Rough figures, taken from calculations and perturbed at random

Crystal  Space group  System  Functional  Remark  Result
diamond-cubic Ge  Fd-3m  N on Ge's site next to N on Ge's site  approximate hybrid DFT (HSE06)  -  binding energy (positive if they attract) (N_Ge(0) + N_Ge(0) → N_Ge–N_Ge(0)) 1.78 eV
baddeleyite (ZrO2)  -  chlorine–scandium defect pair (Cl_O–Sc_Zr)  approximate hybrid DFT (HSE06)  -  binding energy (positive if they attract) (Fermi level at mid-gap) 0.56 eV
zinc-blende SiC  -  oxygen–vacancy defect pair (O_C–V_Si)  approximate hybrid DFT (HSE06)  v_Si can rearrange into a lower defect  binding energy (positive if they attract) (between neutral defects) 5.05 eV
bromellite (BeO)  -  beryllium vacancy  approximate hybrid DFT (HSE06)  -  transition level above valence band (+1/0) 1.66 eV
beta-Si3N4  -  boron replacing silicon  approximate hybrid DFT (HSE06)  -  transition level above valence band (0/-1) 1.11 eV
c-Si  -  vacancy–hydrogen defect pair (V_Si–H_i)  approximate hybrid DFT (HSE06)  -  transition level above valence band (0/-1) 0.4 eV
HfO2  Pca21  tantalum–yttrium defect pair (Ta_Hf–Y_Hf)  approximate hybrid DFT (HSE06)  -  transition level above valence band (+1/0) 0.26 eV
zinc-blende GaSb  F-43m  Si on Sb's site next to a vacancy of Ga  approximate hybrid DFT (HSE06)  Si_Sb–v_Ga can rearrange into a lower defect  transition level above valence band (-1/-2) 0.35 eV
hexagonal La2O3  P-3m1  strontium–hydrogen defect pair (Sr_La–H_i)  approximate hybrid DFT (HSE06)  -  binding energy (positive if they attract) (Sr_La(-1) + H_i(-1) → Sr_La–H_i(-2)) 0.14 eV
cubic BAs  F-43m  As on B's site next to C on As's site  approximate hybrid DFT (HSE06)  As_B–C_As(+1) can rearrange into a lower defect; As_B–C_As can rearrange into a lower defect  binding energy (positive if they attract) (As_B(+2) + C_As(-1) → As_B–C_As(+1)) 2.09 eV
2H-AlN  -  yttrium–zirconium defect pair (Y_Al–Zr_Al)  approximate hybrid DFT (HSE06)  -  binding energy (positive if they attract) (Y_Al(0) + Zr_Al(-1) → Y_Al–Zr_Al(-1)) 0.68 eV
zinc-blende GaAs  -  gallium–indium defect pair (Ga_As–In_Ga)  approximate hybrid DFT (HSE06)  -  transition level below conduction band (+1/0) 0.72 eV
TiO2  I41/amd  P migration by the interstitial mechanism, anatase, charge +5  approximate DFT (r2SCAN)  -  migration barrier (in all three dimensions) 2.63 eV
beta-Ga2O3  C2/m  lithium–zinc defect pair (Li_Ga–Zn_Ga)  approximate hybrid DFT (HSE06)  the host may rearrange around Li_Ga–Zn_Ga(+1)  transition level below conduction band (+1/0) 2.89 eV
rhombohedral LiTaO3  -  boron interstitial migration, q=+3  approximate DFT (r2SCAN)  -  migration barrier (along [1 2 -1]) 1.3 eV
corundum (Al2O3)  -  silicon–vacancy defect pair (Si_Al–V_Al)  approximate hybrid DFT (HSE06)  Si_Al–v_Al can rearrange into a lower defect; v_Al can rearrange into a lower defect  binding energy (positive if they attract) (Si_Al(+1) + v_Al(-3) → Si_Al–v_Al(-2)) 2.15 eV